1. KLiN2H4S2O6 (P-1): ML-r2SCAN shifted to the HSE06 gap long-wavelength limit of the optical refractive index n$_∞$ 1.543
2. Mg$_2$Se$_3$Sr (Immm): ML-r2SCAN shifted to the HSE06 gap long-wavelength limit of the optical refractive index n$_∞$ 2.30
3. BrCeH$_2$ (P2$_1$/m): ML-r2SCAN+U shifted to the HSE06 gap long-wavelength limit of the optical refractive index n$_∞$ 2.01
4. C$_{13}$H$_{22}$SSi$_2$ (P$\bar{1}$): ML-r2SCAN+rVV10 shifted to the HSE06 gap long-wavelength limit of the optical refractive index n$_∞$ 1.75
5. C$_7$H$_5$Cl$_6$OSb (P1): ML-r2SCAN shifted to the HSE06 gap long-wavelength limit of the optical refractive index n$_∞$ 1.82
6. CeO$_{12}$Rb$_2$Te$_3$ (R$\bar{3}$m): ML-r2SCAN shifted to the HSE06 gap long-wavelength limit of the optical refractive index n$_∞$ 1.84
7. TlGa3(BO3)4 (R32): ML-r2SCAN+rVV10 shifted to the HSE06 gap long-wavelength limit of the optical refractive index n$_∞$ 1.88
8. Bi$_2$GeSe$_5$Te$_3$Zn$_3$ (Pmc2$_1$): ML-r2SCAN+rVV10 shifted to the HSE06 gap long-wavelength limit of the optical refractive index n$_∞$ 3.20